(01-12) Ga2S5V2 surface (P-3m1); an ML model of the study of adsorption in HSE06 (starting from r2SCAN+rVV10's structures); energy of adsorption of CO from the Heyd–Scuseria–Ernzerhof (HSE06) functional: -0.66 eV
Na3P4 (R-3c), (10-10) surface; an ML model of the study of adsorption in HSE06+D4 (starting from r2SCAN's structures); H2O adsorption energy (HSE06+D4): -0.59 eV
(301) Ag2Pd9Y surface (I41/amd); ML-RPBE; energy of oxygen adsorption with the revised Perdew–Burke–Ernzerhof (RPBE) functional: 0.69 eV
(100) C2H3KN4O4 surface (P21/c); an ML model of the study of adsorption in HSE06 (starting from r2SCAN's structures); Ead of F using HSE06: 1.28 eV
(11-20) Al2Ir3Zr surface (P-3m1); ML-RPBE; energy of hydrogen adsorption with the revised Perdew–Burke–Ernzerhof (RPBE) functional: -0.63 eV
(211) Hf4MnO10 surface (I41/a); an ML model of the study of adsorption in HSE06+D4 (starting from r2SCAN's structures); NH3 adsorption energy (HSE06+D4): -1.83 eV
Cu4NiS4 (I-42m), (001) surface; ML-RPBE; energy of hydrogen adsorption with the revised Perdew–Burke–Ernzerhof (RPBE) functional: 0.02 eV
(001) O9Sr3V2W surface (P4/mmm); ML-DFT-r2SCAN; ΔE_ads(CO) at the r²SCAN level: -1.26 eV
Hf16CuGe4N8Se8 (R3m), (11-20) surface; an ML model of the study of adsorption in HSE06 (starting from r2SCAN+rVV10's structures); energy of adsorption of CO from the Heyd–Scuseria–Ernzerhof (HSE06) functional: -1.74 eV
(100) N6RuW5 surface (I4/mmm); an ML model of the study of adsorption in HSE06 (starting from r2SCAN's structures); Ead of H using HSE06: -0.83 eV
(121) CoFeSe3 surface (Pnma); ML-BEEF-vdW, on RPBE's structures; energy of adsorption Ead of oxygen at the BEEF-vdW level: 1.33 eV
(111) N2Sb3Sr7 surface (I4/mmm); ML-DFT-r2SCAN; meta-GGA (r2SCAN) adsorption energy for *F: -2.60 eV
(010) Fe10Ni3PrSc2Ta14 surface (Imm2); ML-DFT-r2SCAN; meta-GGA (r2SCAN) adsorption energy for *H: -1.08 eV
(112) CoS6V2 surface (C2/m); ML-DFT-r2SCAN; meta-GGA (r2SCAN) adsorption energy for *H: -0.45 eV
Ta2O5 (Cmcm), (111) surface; ML-DFT-r2SCAN; meta-GGA (r2SCAN) adsorption energy for *H: 0.66 eV
(201) BiGe2Hg2P3 surface (C2); an ML model of the study of adsorption in HSE06 (starting from r2SCAN's structures); Ead of O using HSE06: 0.43 eV
(100) O10Sb2V2W surface (C2/c); ML-RPBE; energy of nitrogen adsorption with the revised Perdew–Burke–Ernzerhof (RPBE) functional: 1.81 eV
(110) Co2CuS surface (P4mm); ML-DFT-r2SCAN; meta-GGA (r2SCAN) adsorption energy for *F: -0.51 eV
(310) Si4Zr15 surface (I-43d); ML-RPBE; energy of oxygen adsorption with the revised Perdew–Burke–Ernzerhof (RPBE) functional: -3.37 eV
(001) S3Sc5Si2 surface (Pmmn); an ML model of the study of adsorption in HSE06 (starting from r2SCAN's structures); energy of adsorption of H2O from the Heyd–Scuseria–Ernzerhof (HSE06) functional: -0.58 eV
Zn9Ag (Pmmm), (212) surface; ML-RPBE; energy of hydrogen adsorption with the revised Perdew–Burke–Ernzerhof (RPBE) functional: 0.43 eV
(010) AlCHf3 surface (Cmcm); ML-RPBE; energy of nitrogen adsorption with the revised Perdew–Burke–Ernzerhof (RPBE) functional: -2.36 eV
(001) CdMg2O3 surface (I4/mmm); an ML model of the study of adsorption in HSE06+D4 (starting from r2SCAN's structures); OH adsorption energy (HSE06+D4): 2.00 eV
(10-10) Hf2MnO9Sr3 surface (P-3m1); ML-RPBE; energy of nitrogen adsorption with the revised Perdew–Burke–Ernzerhof (RPBE) functional: 1.66 eV
ZrAl2 (Fd-3m), (331) surface; ML-RPBE; energy of oxygen adsorption with the revised Perdew–Burke–Ernzerhof (RPBE) functional: -2.13 eV
(112) In5Sc3 surface (Cmmm); ML-RPBE; energy of nitrogen adsorption with the revised Perdew–Burke–Ernzerhof (RPBE) functional: -1.57 eV
(100) HfPdTe2 surface (Pmna); ML-RPBE; energy of hydrogen adsorption with the revised Perdew–Burke–Ernzerhof (RPBE) functional: 0.80 eV
Cd3Si2GeAs6 (P-3m1), (10-14) surface; an ML model of the study of adsorption in HSE06 (starting from r2SCAN+rVV10's structures); Ead of S using HSE06: -0.61 eV
(001) AcLa2N surface (P4/nmm); ML-RPBE; adsorption energy of OOH calculated with the RPBE functional: 1.67 eV
Rh5GeB2 (Immm), (015) surface; ML-RPBE; energy of hydrogen adsorption with the revised Perdew–Burke–Ernzerhof (RPBE) functional: -0.40 eV
(0001) C3CaN7YZr8 surface (R3m); ML-RPBE; energy of sulfur adsorption with the revised Perdew–Burke–Ernzerhof (RPBE) functional: -1.70 eV
(201) Au4Bi2Sr3 surface (C2/m); an ML model of the study of adsorption in HSE06+D4 (starting from r2SCAN's structures); H adsorption energy (HSE06+D4): -0.16 eV